Surrogate-model predictions for possibly hypothetical materials.

Crystal & Space group & System & Functional & Remark & Result \\
\hline
MgOs2O8 & P1 & - & ML-r2SCAN+rVV10 & - & energy change from FM to the most stable non-FM ordering 0 meV per magnetic atom \\
MnHf2ZnO6 & P1 & - & ML-r2SCAN+U & - & ΘCW -13 K \\
Ni2MoIn & Fm-3m, No. 225 & - & ML-r2SCAN+rVV10 & - & total density of states (TDOS) at EF 0.78 per eV per atom \\
BiScO4 & Cmmm, No. 65 & - & ML-r²SCAN & - & formation energy per atom including spin-orbit coupling -2.10 eV per atom \\
La5GeSe5 & C2/c, No. 15 & - & ML-r2SCAN+rVV10 & - & reflectance at the local minimum of the reflection spectrum 20.2 % \\
Hf3AlN & Cmcm, No. 63 & - & ML-r²SCAN & - & energy width ΔE of the hyperbolic window 0.000 eV \\
ThN2 & C2/c, No. 15 & substitutional As impurity at the Th site, in the growth environment that most promotes this defect & ML-r2SCAN with HSE06 band edges & further charges may be stable & defect formation energy at the valence band maximum (q = 0) 3.26 eV \\
Pm-3m HoHg(110) on P213 RuSi(100) & - & - & ML-r2SCAN+rVV10 & - & interface dipole barrier -0.86 eV \\